These calculated values have been blurred a little, so none is exact

monoclinic HfO2, La_Hf–Nb_Hf complex; approximate hybrid DFT (HSE06); binding energy of the complex (neutral pair from neutral constituents, positive = bound): 3.35 eV